Machine-learning estimates, not calculations

We ran estimated r2SCAN+rVV10 on TaNi2(110)/Bi(0001) and found that its work of separation is 1.53 J m⁻².

We ran estimated r2SCAN+rVV10 on VB(010)/SrAs(10-10) (remark: this method failed a lab check: work of separation) and found that its work of separation is 2.28 J m⁻².

We ran estimated r2SCAN+rVV10 on R-3 La4Ti3O12(0001) on P42/mnm ZnF2(101) and found that its work of separation is 0.79 J m⁻².

When TiN(100)/V8N(100) is calculated with estimated r2SCAN+rVV10, the work of separation is 3.6 J m⁻².

We ran estimated r2SCAN+rVV10 on Pm-3m LaPd3(111) on Pm-3m NbO(100) and found that its work of separation is 2.91 J m⁻².

We ran estimated r2SCAN+rVV10 on P42/nmc Nb4O5(100) on Cmcm ZrTe5(021) and found that its work of separation is 1.63 J m⁻².

We ran estimated r2SCAN+rVV10 on Mo(110)/AgI(110) (remark: this method failed a lab check: work of separation) and found that its work of separation is 1.53 J m⁻².

When Ti2AlC(0001)/P(010) is calculated with estimated r2SCAN+rVV10 (remark: this method failed a lab check: work of separation), the work of separation is 3.49 J m⁻².

We ran estimated r2SCAN+rVV10 on LiZn(100)/Xe(100) (remark: this method failed a lab check: work of separation) and found that its work of separation is 0.17 J m⁻².

When the YPO4(100)–RuAl(110) interface is calculated with estimated r2SCAN+rVV10 (remark: this method failed a lab check: a work of adhesion's change between two substrates), the work of separation is 0.81 J m⁻².

When Ta(110)/LaMg3(111) is calculated with estimated r2SCAN+rVV10, the work of separation is 2.52 J m⁻².

When P212121 Ag2SiO3(001) on Pnma Ca3AsN(100) is calculated with estimated r2SCAN+rVV10, the work of separation is 3.01 J m⁻².